# Machine-learning estimates for possibly hypothetical materials

Formula, Space group, Case, Method, Directionally averaged tensile surface stress [N/m]
Ti-Rh-Al compound TiRh4Al3, #166, (0001) facet, ML-r²SCAN, 1.41